Values estimated by a neural network for real and hypothetical materials.

Q: What does ML-r2SCAN give for glassy Ga0.62Al0.33Ti0.05O1.109N0.277 (remark: a learned potential made the glass)?
A: The predicted Eg (with band tails) is 2.67 eV.

Task: estimate the ML-r2SCAN result for glassy 45.3Ta2O5·43.8TiO2·10.9Nb2O5 (remark: a learned potential made the glass).
Answer: total dielectric constant (electronic + ionic) 22.2

Q: What does ML-r2SCAN+rVV10 give for RbInBr2F2 (P4/mmm, no. 123)?
A: The hole mass is 1.66 m0.

Task: estimate the ML-r2SCAN result for a neutral Co-site vacancy in CoAl6Si2 (P-62m, no. 189) (Co-rich).
Answer: E_f 2.58 eV

Task: estimate the ML-r2SCAN+rVV10 with HSE06 band edges result for a VRh3(110) [Pm-3m] contact to Ga4GeO8(001) [C2/m] (remark: this method failed a lab check).
Answer: Ec − EF at the interface 0.91 eV

Q: What does an ML model of a dielectric-dependent hybrid+SOC give for KTa0.75Nb0.25O3/PbZrO3 on NdScO3(001) (remark: this method failed a lab check)?
A: The conduction band offset (PbZrO3 relative to KTa0.75Nb0.25O3) is 0.77 eV.

Task: estimate the ML-HSE06 result for the (100) facet of NiFeO(PO4) (Pnma, no. 62) (from the bulk band edges).
Answer: VBM depth below vacuum 9.27 eV

Q: What does an ML model of a learned potential give for glassy Si0.84Y0.16O1.594N0.217?
A: The density is 2.79 g/cm^3.

Task: estimate the ML-r2SCAN+rVV10 result for an isolated Si impurity in Bi (R-3m, no. 166).
Answer: heat of solution ΔH_sol from the pure element 1.23 eV

Task: estimate the ML-r2SCAN+rVV10 with HSE06 band edges result for a Ca-site vacancy in C12H12CaF2N2O2 (P-1, no. 2) (remark: further charges may be stable).
Answer: trap level Et − Ev (1+/0) 0.88 eV

Q: What does an ML model of a dielectric-dependent hybrid+SOC give for the PbTiO3–BaSnO3 heterointerface, (001) orientation, at the in-plane lattice constant of AgNbO3 (remark: this method failed a lab check)?
A: The conduction band offset (BaSnO3 relative to PbTiO3) is -0.44 eV.

Q: What does ML-r2SCAN give for amorphous SiO2/HfO2 with a mixed-oxide dipole layer (75% Zr, 25% Ta) (remark: a learned potential made the glass; this method failed a lab check; the HfO2 is largely crystalline)?
A: The threshold-voltage change (ΔVTH) is -0.100 V.